We used a machine-learned model to estimate what the named method would give for every value below; these are not calculations or measurements. Some random noise has been added.

What does ML-predicted HSE06 give for the pairing energy (positive means attraction) for neutral defects of interstitial Mn next to interstitial Ru in HfSiO4 (I41/amd)? 0.41 eV.
The ML-predicted r2SCAN+rVV10 value of the relaxed adhesion energy (work per area to split the interface, minimized over which surface keeps the impurity) for the Fe(110)/Zr-ended ZrB2(0001) interface after the addition of 5.8e14 fluorine atoms per square centimetre (remark: this method has passed no lab check, and failed one on pairs that react) is 1.80 J/m^2.
Checked the ML-predicted HSE06 total binding energy (energy released on assembling the neutral cluster from isolated neutral defects) for a monovacancy with four Se substituted in its first shell in silicon-I and got 10.7 eV.
Turning to Ba on Ge's site next to W on Ge's site in diamond-cubic Ge (Fd-3m), the ML-predicted HSE06 binding energy Eb (neutral defects, positive = bound) amounts to 1.57 eV.
Applied to an extra cobalt atom between lattice sites at the interface of SiGe(001) with an overlayer of Yb3Ge5 (AlB2 type with ordered vacancies) (remark: an idealized interface), ML-predicted r2SCAN gives the energy of segregation (dopant at the optimal interface site minus dopant in the semiconductor) as about -1.7 eV.
According to ML-predicted r2SCAN, the relaxed separation work (lower of the values for leaving the impurity on the film or on the substrate) for a film of Cu(001) on α-cristobalite-structured SiO2(101) with a sheet density of 4.9e14 hydrogen atoms per cm² at the interface (remark: not checked against measurements) equals 0.1 J/m^2.
The ML-predicted HSE06 data give the binding energy (neutral defects, isolated defects minus complex) for the Nb-P pair (Nbᵢ–P_Ge) in Ge as about 0.5 eV.
